Estimated by a model fitted to DFT

| Compound | Method | Remark | Ideal work of separation (W_sep) [J/m^2] |
|---|---|---|---|
| Fd-3m LaNi2(100) on Fm-3m Al(111) | ML-predicted r²SCAN+rVV10 | - | 2.9 |
| trigonal TiTe2(0001)/cubic Rb2S(111) | ML-predicted r²SCAN+rVV10 | this method failed a lab check: work of separation | 0.3 |